Machine-learning estimates, not calculations

{"compound": "4H-SiC", "system": "1NN complex of a single K interstitial with K at a site normally held by C", "method": "surrogate HSE06", "binding energy (positive if they attract) (K_C(+1) + K_i(+1) → K_C–K_i(+2)) [eV]": 0.34}
{"compound": "bulk 2H-MoS2", "system": "0 state of O atom at an interstitial site", "method": "ML-r2SCAN", "rate-limiting migration barrier [eV]": 1.5}